Approximate values from a learned model:

formula & theory & remark & interfacial work of separation [J/m2] \\
\hline
BL TiOS & ML-r2SCAN+rVV10 & this method failed a lab check & 0.318 \\
BL TaFeV2 & ML-r2SCAN+rVV10 & this method failed a lab check & 0.404 \\
BL Ti2GaAsSe2 & ML-r2SCAN+rVV10 & this method failed a lab check & 0.399 \\
bilayer GeBi2Te4 & ML-r2SCAN+rVV10 & this method failed a lab check & 0.314 \\
BL MnTe2 & ML-r2SCAN+rVV10 & this method failed a lab check & 0.384 \\
BL ThTe2S & ML-r2SCAN+rVV10 & this method failed a lab check & 0.328 \\
BL As2TeO6 & ML-r2SCAN+rVV10 & this method failed a lab check & 0.422 \\
BL TaRuSe4 & ML-r2SCAN+rVV10 & this method failed a lab check & 0.360 \\
BL Mg(OH)2 & ML-r2SCAN+rVV10 & this method failed a lab check & 0.553 \\
BL Al2Si4O11 & ML-r2SCAN+rVV10 & this method failed a lab check & 0.239 \\
BL TiTeS & ML-r2SCAN+rVV10 & this method failed a lab check & 0.319 \\
BL MgB2Se6 & ML-r2SCAN+rVV10 & this method failed a lab check & 0.264 \\
BL CoCl2 & ML-r2SCAN+rVV10 & this method failed a lab check & 0.207 \\
BL Rb2SeO3 & ML-r2SCAN+rVV10 & this method failed a lab check & 0.280 \\
bilayer LiTi2O4(OH) & ML-r2SCAN+rVV10 & this method failed a lab check & 0.483 \\
BL ZnAl2S4 & ML-r2SCAN+rVV10 & this method failed a lab check & 0.449 \\
BL DyPS4 & ML-r2SCAN+rVV10 & this method failed a lab check & 0.241 \\
BL V2AgS4 & ML-r2SCAN+rVV10 & this method failed a lab check & 0.438 \\
bilayer ZrTeS4 & ML-r2SCAN+rVV10 & this method failed a lab check & 0.254 \\
BL NiAsSe3 & ML-r2SCAN+rVV10 & this method failed a lab check & 0.311 \\
BL CuInP2I6 & ML-r2SCAN+rVV10 & this method failed a lab check & 0.218 \\
BL SnP2S6 & ML-r2SCAN+rVV10 & this method failed a lab check & 0.245 \\
BL Nb2Te6I & ML-r2SCAN+rVV10 & this method failed a lab check & 0.309 \\
BL CrBr3 & ML-r2SCAN+rVV10 & this method failed a lab check & 0.202 \\
bilayer MgCl2 & ML-r2SCAN+rVV10 & this method failed a lab check & 0.168 \\
BL FeBr2 & ML-r2SCAN+rVV10 & this method failed a lab check & 0.214 \\
BL ZnCdAsBr & ML-r2SCAN+rVV10 & this method failed a lab check & 0.308 \\
BL MgHBr & ML-r2SCAN+rVV10 & this method failed a lab check & 0.219 \\
bilayer AsSe2O5(OH) & ML-r2SCAN+rVV10 & this method failed a lab check & 0.251 \\
BL Co2Se3 & ML-r2SCAN+rVV10 & this method failed a lab check & 0.491 \\
BL PtTeSe & ML-r2SCAN+rVV10 & this method failed a lab check & 0.387 \\
BL CoTe & ML-r2SCAN+rVV10 & this method failed a lab check & 0.368 \\